Compound, Method, Remark, Valence-band offset (first layer minus the second layer) [eV]
"Sr0.5Ca0.5TiO3/SrZr0.75Ti0.25O3 interface, (001) orientation, at the in-plane lattice constant of YScO3", an ML model of a dielectric-dependent hybrid + SOC, this method failed a lab check, 0.57
"β-AlIn0.25Ga0.75O3/β-Al1.5In0.5O3 interface, (−201) orientation, at the in-plane lattice constant of β-Ga2O3", an ML model of a dielectric-dependent hybrid + SOC, this method failed a lab check, -0.01
Sr0.5Pb0.5TiO3/CaSnO3 on SrZr0.75Sn0.25O3(001), an ML model of a dielectric-dependent hybrid + SOC, this method failed a lab check, 1.62
"La0.5Bi0.5GaO3/CaHfO3 interface, (001) orientation, at the in-plane lattice constant of K0.5Na0.5NbO3", an ML model of a dielectric-dependent hybrid + SOC, this method failed a lab check, 0.99
"AgNbO3/LaScO3 interface, (001) orientation, at the in-plane lattice constant of BaZr0.75Ti0.25O3", an ML model of a dielectric-dependent hybrid + SOC, this method failed a lab check, 0.81
"NaTa0.25Nb0.75O3/PbSnO3 interface, (001) orientation, at the in-plane lattice constant of SrTiO3", an ML model of a dielectric-dependent hybrid + SOC, this method failed a lab check, -0.69
"AgTaO3/Na0.5Ag0.5Nb0.25Sb0.75O3 interface, (001) orientation, at the in-plane lattice constant of LaSc0.25In0.75O3", an ML model of a dielectric-dependent hybrid + SOC, this method failed a lab check, 0.15
β-In0.5Ga1.5O3/β-Al0.75In0.25GaO3 on β-In0.5Ga1.5O3(010), an ML model of a dielectric-dependent hybrid + SOC, this method failed a lab check, -0.04
"β-Al1.5Ga0.5O3/β-Al0.25In0.5Ga1.25O3 interface, (010) orientation, at the in-plane lattice constant of β-Al0.75Ga1.25O3", an ML model of a dielectric-dependent hybrid + SOC, this method failed a lab check, -0.34
"Ba0.5Sr0.5Sn0.25Ti0.75O3/K0.5Na0.5Ta0.25Nb0.75O3 interface, (001) orientation, at the in-plane lattice constant of KNbO3", an ML model of a dielectric-dependent hybrid + SOC, this method failed a lab check, -0.02
"CaHf0.25Ti0.75O3/SrTiO3 interface, (001) orientation, at the in-plane lattice constant of LaAl0.25Sc0.75O3", an ML model of a dielectric-dependent hybrid + SOC, this method failed a lab check, -0.34
"β-In0.25Ga1.75O3/β-Al0.25In0.25Ga1.5O3 interface, (010) orientation, at the in-plane lattice constant of β-AlGaO3", an ML model of a dielectric-dependent hybrid + SOC, this method failed a lab check, -0.03
AgTa0.75Nb0.25O3/SrSnO3 on SrTiO3(001), an ML model of a dielectric-dependent hybrid + SOC, this method failed a lab check, 1.38
KNb0.25Sb0.75O3/PbZr0.75Hf0.25O3 on BaSnO3(001), an ML model of a dielectric-dependent hybrid + SOC, this method failed a lab check, -1.00
"LaBiO3/La0.5Bi0.5Al0.25Sc0.75O3 interface, (001) orientation, at the in-plane lattice constant of NdScO3", an ML model of a dielectric-dependent hybrid + SOC, this method failed a lab check, 0.16
"KNbO3/PbHf0.75Ti0.25O3 interface, (001) orientation, at the in-plane lattice constant of SrTiO3", an ML model of a dielectric-dependent hybrid + SOC, this method failed a lab check, -1.03
"β-AlGaO3/β-Al0.5In0.5GaO3 interface, (010) orientation, at the in-plane lattice constant of β-Al0.75In0.25GaO3", an ML model of a dielectric-dependent hybrid + SOC, this method failed a lab check, -0.23
"KNbO3/KTa0.75Nb0.25O3 interface, (001) orientation, at the in-plane lattice constant of KTa0.5Nb0.5O3", an ML model of a dielectric-dependent hybrid + SOC, this method failed a lab check, 0.15
"La0.5Bi0.5Al0.25Sc0.75O3/LaGa0.25Sc0.75O3 interface, (001) orientation, at the in-plane lattice constant of K0.5Ag0.5TaO3", an ML model of a dielectric-dependent hybrid + SOC, this method failed a lab check, 0.81
"PbGeO3/K0.5Ag0.5TaO3 interface, (001) orientation, at the in-plane lattice constant of K0.5Na0.5TaO3", an ML model of a dielectric-dependent hybrid + SOC, this method failed a lab check, 0.64
"KSbO3/AgNbO3 interface, (001) orientation, at the in-plane lattice constant of SrTiO3", an ML model of a dielectric-dependent hybrid + SOC, this method failed a lab check, -1.25
"NaSbO3/CaZr0.75Ti0.25O3 interface, (001) orientation, at the in-plane lattice constant of PrScO3", an ML model of a dielectric-dependent hybrid + SOC, this method failed a lab check, -0.27
"SrHfO3/LaSc0.75Y0.25O3 interface, (001) orientation, at the in-plane lattice constant of KTaO3", an ML model of a dielectric-dependent hybrid + SOC, this method failed a lab check, -0.57
"CaTiO3/LaAlO3 interface, (001) orientation, at the in-plane lattice constant of LaScO3", an ML model of a dielectric-dependent hybrid + SOC, this method failed a lab check, 0.13